Estimated by a model fitted to DFT

Pm-3m KTaO3(100) on I41/amd TiO2(112) | ML-estimated r2SCAN+rVV10 | work of separation: 1.22 J/m²
P6/mmm LaGa2(0001)/P6_3/mmc Ta4AlC3(0001) | ML-estimated r2SCAN+rVV10 | work of separation: 3.65 J/m²
Fddd TiSi2(111) on Im-3m W(100) | ML-estimated r2SCAN+rVV10 | work of separation: 4.99 J/m²
P6_3/mmc Ta2AlC(0001)/P4/nmm NdOBr(001) | ML-estimated r2SCAN+rVV10 (remark: this method failed a lab check: work of separation) | work of separation: 0.59 J/m²
Rh(001) on Si-ended CoSi(111) (FeSi structure) | ML-estimated r2SCAN+rVV10 (remark: this method has passed no lab check, and failed one on pairs that react) | work of separation: 4.78 J/m²
Fm-3m ScSe(100)/Pnma PtSi(011) | ML-estimated r2SCAN+rVV10 | work of separation: 1.79 J/m²
R-3m BaTiF6(10-10) on R-3m MgCN2(11-20) | ML-estimated r2SCAN+rVV10 | work of separation: 0.53 J/m²
I4/m Ti4O5(100)/Pnnm CaBr2(110) | ML-estimated r2SCAN+rVV10 (remark: this method failed a lab check: work of separation) | work of separation: 0.74 J/m²
I-42m Cu2CdSnTe4(001)/Pm-3m BaZrO3(100) | ML-estimated r2SCAN+rVV10 | work of separation: 0.8 J/m²
Fddd Sc2Se3(001)/Fm-3m MgS(100) | ML-estimated r2SCAN+rVV10 | work of separation: 0.49 J/m²
P4/nmm CuMnAs(001)/Pnma GeSe(001) | ML-estimated r2SCAN+rVV10 (remark: this method failed a lab check: work of separation) | work of separation: 1.55 J/m²
MgF2(110)/Sr(111) interface | ML-estimated r2SCAN+rVV10 (remark: this method failed a lab check: a work of adhesion's change between two substrates) | work of separation: 0.51 J/m²